Estimates for ideal, clean interfaces

{"compound": "L12 trinickel silicide (100) deposited on 3C-Ag(100)", "method": "ML-predicted r²SCAN+rVV10", "work of separation W_sep [J m-2]": 3}